# Output of a DFT surrogate for real and hypothetical materials (not simulated directly)

formula, space group, case, method, remark, result
Y6CuSn, P-31c, -, ML-r2SCAN, -, energy of formation -0.2 eV per atom
Mg9Co2Mn5O21, C2/c, -, ML-r2SCAN+U, -, mean electron mass 3 electron masses
K2AgAuF6, I4/mmm, -, ML-r2SCAN+rVV10, -, mean electron mass 1.2 electron masses
MgGeAsP, I2_12_12_1, at 300 K, ML-r2SCAN, -, isotopically pure lattice thermal conductivity 15 W/(m K)
trigonal La2O3(0001) with a tetragonal NdOBr(001) overlayer, -, -, ML-r2SCAN+rVV10 with HSE06 band edges, 4f levels left out, valence offset (film less substrate) -1.5 eV
Mg3Ta2O8, C2/c, -, ML-r2SCAN, -, predicted band gap 5.1 eV
GaSi2AgTe9As10, Cmce, -, ML-r2SCAN, without LO-TO splitting, top optical phonon 385 cm⁻¹
"tetragonal Hg2GeSe4(001)/cubic Si(100) stack, fit 2", -, -, ML-r2SCAN+rVV10, this method failed a lab check, work of separation 1.4 J/m²